non-crystalline In0.57Si0.29Al0.11Ga0.03O1.65 by ML-r2SCAN+rVV10 (remark: a learned potential made the glass) → Young's modulus (Y) 96 GPa
non-crystalline silicon strontium oxynitride (Si0.9Sr0.1O1.502N0.265) by ML-r2SCAN+rVV10 (remark: a learned potential made the glass) → Young's modulus (Y) 83 GPa